Ba4CrTiS8 in Pmc21 | ML-r2SCAN meta-GGA | bulk modulus B0 37.4 GPa
glassy Si0.52Al0.26P0.22O1.98 | ML-r2SCAN meta-GGA (remark: a learned potential made the glass) | zero-frequency dielectric constant 4.32
yttrium pyrogermanate in Fd-3m, magnesium substituting for yttrium | an ML model of the study of a defect (r²SCAN, against HSE06's band edges) (remark: further charges may be stable) | ΔHf of the defect at EF = E_VBM + Eg/2 in its most favorable growth limit 0.08 eV
R-3m MgB9N(0001) on Fm-3m PbSe(100) | ML-r²SCAN+rVV10 with HSE06 band edges | barrier height for holes going from MgB9N to PbSe -0.55 eV